Surrogate-model predictions for materials that may not exist

Task: estimate the ML-r2SCAN meta-GGA result for InNb2O6 (110) (C2/m).
Answer: ΔE_F* (r2SCAN) -0.65 eV

Q: What does ML-HSE06 hybrid DFT give for a-Ga0.53Si0.1As0.19Sb0.14Se0.04 (remark: a learned potential made the glass)?
A: The predicted electronic gap not counting tail states is 1.75 eV.

Q: What does ML-HSE06+SOC give for the HgxMg1−xTe (x = 0.5)/Zn0.5Cd0.3125Mg0.1875Te heterojunction, coherently strained to (001)-oriented CdTe (remark: this method failed a lab check)?
A: The valence band discontinuity ΔEv (positive if higher in Hg0.5Mg0.5Te) is -0.05 eV.

Task: estimate the ML-r2SCAN+rVV10 result for amorphous La43Si41Al16 oxide (remark: a learned potential made the glass).
Answer: density ρ 4.46 g/cm^3